GaSb (space group Pnma), (201) surface / ML-r²SCAN / DFT-r2SCAN CO adsorption energy -0.34 eV